Machine-learning estimates for known or invented materials:

* hexagonal ScTa3O6 (scandium tantalum oxide) in P6_322, (11-20) facet: an ML model of the study of adsorption in HSE06 (starting from r2SCAN's structures) E_ads of OH (HSE06) -1.89 eV
* cubic Sc (scandium) in Im-3m, (110) facet: ML-RPBE DFT-RPBE OH adsorption energy -2.47 eV
* tetragonal KSrBi2O6 (potassium strontium bismuth oxide) in I-42m, (102) facet: ML-RPBE H adsorption energy (RPBE) -1.62 eV
* BaInReO6 in P-31c, (30-31) surface: an ML model of the study of adsorption in HSE06+D4 (starting from r2SCAN's structures) hydrogen adsorption energy E_ads at the HSE06-D4 level -1.02 eV
* tetragonal W4Rh5 intermetallic in I4/mmm, (112) facet: ML-RPBE N adsorption energy (RPBE) -1.45 eV
* CaMg in Pmn21, (230) surface: ML-r2SCAN r²SCAN adsorption energy of F -3.17 eV
* MgAg6Zn5 in Immm, (114) surface: ML-BEEF-vdW, on RPBE's structures adsorption energy ΔE_H calculated with the BEEF-vdW functional 0.19 eV
* hexagonal Zr4GaAl3 intermetallic in P6_3/mmc, (0001) facet: an ML model of the study of adsorption in HSE06 (starting from r2SCAN+rVV10's structures) HSE06 adsorption energy of S -3.51 eV
* Mn3Fe in P63/mmc, (10-11) surface: ML-r2SCAN r²SCAN adsorption energy of O -1.62 eV
* tetragonal Ti5InSb2 (titanium indium antimonide) in I4/mcm, (111) facet: an ML model of the study of adsorption in HSE06 (starting from r2SCAN's structures) HSE06 adsorption energy of N -3.17 eV
* orthorhombic Ba2Ni3N2 (barium nickel nitride) in Cmce, (001) facet: an ML model of the study of adsorption in HSE06 (starting from r2SCAN's structures) HSE06 adsorption energy of H -0.57 eV
* HfTe2 in Pnnm, (011) surface: an ML model of the study of adsorption in HSE06+D4 (starting from r2SCAN+rVV10's structures) oxygen adsorption energy E_ads at the HSE06-D4 level -0.26 eV